Predictions of a model fitted to DFT for materials that may not exist.

| compound | space group | method | estimated energy band gap [eV] |
|---|---|---|---|
| AcIr3Ga2 | P6/mmm | ML-DFT (r2SCAN) | 0.00 |